amorphous Al–La–Si–O (29.8 at.% Al, 8.3 at.% La, 1.6 at.% Si and 60.3 at.% O)
functional: ML-DFT (r2SCAN)
remark: a learned potential made the glass
estimated electronic band gap taking tail states into account: 4.16 eV

amorphous GeTeSe (atomic ratio Ge:Te:Se = 31:61:8)
functional: ML-hybrid DFT (HSE06)
remark: a learned potential made the glass
estimated gap without tail states: 1.29 eV

amorphous GaGeSbTeSe (atomic ratio Ga:Ge:Sb:Te:Se = 25:5:14:47:9)
functional: ML-hybrid DFT (HSE06)
remark: a learned potential made the glass
estimated gap without tail states: 1.62 eV

amorphous GeSbSeS (atomic ratio Ge:Sb:Se:S = 37:15:8:40)
functional: ML-hybrid DFT (HSE06)
remark: a learned potential made the glass
estimated gap without tail states: 1.85 eV